{"compound": "MnPt(110)/orthorhombic BaTiO3(100) interface", "method": "ML-r2SCAN+rVV10 with HSE06 band edges", "remark": "this method failed a lab check", "electron barrier height [eV]": 0.4}